ML estimates for known or invented materials (not calculations).

1. La2GaZn3 (Fmmm): ML-DFT-r2SCAN free-carrier plasma frequency 3.17 eV
2. Hf impurity in Rh at T = 900 K: ML-DFT-r2SCAN free energy of grain boundary segregation -0.32 eV
3. HfPF (P4/mmm): ML-r2SCAN+rVV10 modulus of elasticity in shear 90 GPa
4. MnPd3S4 (P42/m): ML-DFT-HSE06 predicted band gap 0.28 eV
5. holmium arsenide (P2/m): ML-DFT-r2SCAN free-carrier plasma frequency 1.77 eV
6. HfRh4 (Amm2), (010) surface: ML-DFT-r2SCAN workfunction 4.64 eV
7. HgxZn1−xSe (x = 0.3125)/AlxGa1−xSb (x = 0.0625) heterojunction (substrate: InP(001)): ML-HSE06 + spin-orbit coupling (remark: this method failed a lab check) barrier height for electrons going from Hg0.3125Zn0.6875Se to Al0.0625Ga0.9375Sb 0.82 eV
8. cobaltic oxide (R-3c), (0001)-oriented surface: ML-r2SCAN+U ionization potential (IP) 5.73 eV
9. amorphous Ba0.8Ca0.2O1 on GaN: ML-r2SCAN with hybrid band edges (remark: a learned potential made the glass; this method failed a lab check) electron tunneling barrier 0.79 eV
10. nickel(111)–monolayer tin disulfide interface: ML-r2SCAN+rVV10 with HSE06 band edges (remark: this method failed a lab check) Ec − EF at the interface 0.33 eV
11. Ba6Zr4Cr3WO22 (P-1): ML-r2SCAN+U (remark: without LO-TO splitting) highest optical phonon frequency at Γ 823 cm⁻¹
12. magnesium tantalate (Pbcn), substitutional chlorine on the oxygen site: ML-r2SCAN with HSE06 band edges (remark: further charges may be stable) trap level Et − Ev (+1/0) 4.41 eV